{"compound": "CaMgIn", "space_group": "I4mm", "method": "ML-r2SCAN meta-GGA", "ρ(300 K) [μΩ·cm]": 14.5}
{"compound": "triclinic HgIn2O2ICl2", "space_group": "P-1, #2", "method": "ML-r²SCAN+rVV10", "estimated band gap Eg [eV]": 1.55}
{"compound": "monoclinic Ca3Y2ScSe6", "space_group": "C2/m, #12", "system": "(001) face", "method": "ML-DFT (PBEsol)", "surface energy [J m⁻²]": 0.84}
{"compound": "LiIn2PTe2", "space_group": "I-4m2", "system": "(110) surface", "method": "ML-r2SCAN meta-GGA", "ionisation energy [eV]": 5.56}
{"compound": "orthorhombic KBi3O4Cl2", "space_group": "Amm2, #38", "method": "ML-r2SCAN meta-GGA", "hole effective mass mh* [mₑ]": 2.73}
{"compound": "cubic KLaV4MoO13", "space_group": "Pa-3, #205", "method": "ML-r²SCAN+U", "estimated band gap Eg [eV]": 0.62}
{"compound": "amorphous H46Mg39C9N6 at 2.086 g/cm³", "method": "ML-r²SCAN+rVV10", "remark": "a learned potential made the glass", "Young's modulus [GPa]": 83}
{"compound": "Ga0.1875Al0.8125N/Ga0.875In0.125N interface, coherently strained to (0001)-oriented In0.0625Ga0.9375N", "method": "ML-HSE06 with spin–orbit coupling", "remark": "this method failed a lab check", "electron barrier from the first layer into the second layer [eV]": -1.31}
{"compound": "amorphous Al0.58Si0.42O1.12N0.393", "method": "ML-r2SCAN meta-GGA", "remark": "a learned potential made the glass", "formation energy per atom [eV per atom]": -2.48}
{"compound": "orthorhombic Nb2Zn4CoNi", "space_group": "Amm2, #38", "method": "ML-r2SCAN meta-GGA", "bulk modulus B0 [GPa]": 157}
{"compound": "Ca-doped Cu at 500 K", "method": "ML-r2SCAN meta-GGA", "segregation free energy at grain boundaries (ΔF_seg) [eV]": -1.39}
{"compound": "triclinic SnAsS2Cl", "space_group": "P1, #1", "method": "ML-HSE06 hybrid DFT", "estimated band gap Eg [eV]": 2.22}
{"compound": "orthorhombic TlCdAlF6", "space_group": "Imma, #74", "method": "ML-r2SCAN meta-GGA", "hole effective mass mh* [mₑ]": 6.5}
{"compound": "cubic Ca2PF", "space_group": "Fd-3m, #227", "system": "Li dopant on a Ca site", "method": "ML-r²SCAN with HSE06 band edges", "remark": "further charges may be stable", "(0/-) thermodynamic transition level above the valence band edge [eV]": 0.46}
{"compound": "cubic La4Mg7In8Cu14Au3", "space_group": "Fm-3m, #225", "system": "neutral Cu monovacancy, Cu-rich conditions", "method": "ML-r2SCAN meta-GGA", "ΔEf [eV]": 0.26}
{"compound": "Cs3Y2I9", "space_group": "P63/mmc", "method": "ML-r²SCAN and r²SCAN+rVV10", "static dielectric constant": 7.2}
{"compound": "monoclinic V3Te4", "space_group": "C2/m, #12", "method": "ML-r²SCAN+U", "modulus of rigidity (G) [GPa]": 37.6}
{"compound": "tetragonal MgGa3GeP5", "space_group": "I-42d, #122", "system": "antisite Mg on the Ga sublattice", "method": "ML-HSE06 hybrid DFT", "remark": "further charges may be stable", "(+/0) thermodynamic transition level above the valence band edge [eV]": 0.03}
{"compound": "amorphous 91B2O3·9Y2O3", "method": "an ML model of a learned potential", "density [g/cm³]": 2.56}
{"compound": "rhombohedral Ca2C", "space_group": "R-3m, #166", "system": "Ca vacancy migration, path: the easiest", "method": "ML-r²SCAN+rVV10 on a learned potential's paths", "migration barrier Em [eV]": 0.48}
{"compound": "Hf5BC4", "space_group": "I4/m", "method": "ML-r2SCAN meta-GGA", "bare plasma frequency ωpl [eV]": 3.87}
{"compound": "tetragonal MgAgSi5", "space_group": "P4/mmm, #123", "system": "neutral Si monovacancy, Si-rich conditions", "method": "ML-DFT (PBEsol)", "ΔEf [eV]": 0.20}
{"compound": "Ta2B (101) contact to CaO (100)", "method": "ML-r²SCAN+rVV10 with HSE06 band edges", "remark": "this method failed a lab check", "electron injection barrier [eV]": 1.15}
{"compound": "WMoSe4", "space_group": "P-6m2", "system": "Nb on W's site", "method": "ML-HSE06 hybrid DFT", "remark": "further charges may be stable", "(0/-) thermodynamic transition level above the valence band edge [eV]": 0.11}
{"compound": "RhAs/diamond (111) contact", "method": "ML-r2SCAN meta-GGA", "energy per unit interface area [J m⁻²]": 3.58}
{"compound": "trigonal Ni2Ge2TeSeO12", "space_group": "P3, #143", "method": "ML-HSE06 hybrid DFT", "estimated band gap Eg [eV]": 3.35}
{"compound": "amorphous Sr0.4Si0.35Ta0.25O1.191N0.356", "method": "ML-r2SCAN meta-GGA", "remark": "a learned potential made the glass", "estimated electronic band gap taking tail states into account [eV]": 3.08}
{"compound": "orthorhombic Fe3Pd2Sb10", "space_group": "P2_12_12, #18", "system": "(010) face", "method": "ML-r²SCAN+rVV10", "surface energy [J m⁻²]": 0.98}
{"compound": "Sn(ZrO3)2", "space_group": "P21/c", "system": "Al on Sn's site", "method": "ML-r²SCAN with HSE06 band edges", "remark": "further charges may be stable", "(0/-) thermodynamic transition level above the valence band edge [eV]": 1.23}
{"compound": "Ir2NbSi", "space_group": "Cmcm", "method": "ML-r2SCAN meta-GGA", "ρ(300 K) [μΩ·cm]": 49}
{"compound": "monoclinic Ba3Sc2Bi4", "space_group": "C2/m, #12", "system": "for T = 300 K", "method": "ML-r²SCAN+rVV10", "lattice thermal conductivity without isotope scattering [W m-1 K-1]": 1.12}
{"compound": "PbSc2YS6", "space_group": "C2/m", "system": "neutral S vacancy, S-rich", "method": "ML-r²SCAN+rVV10", "ΔEf [eV]": 0.53}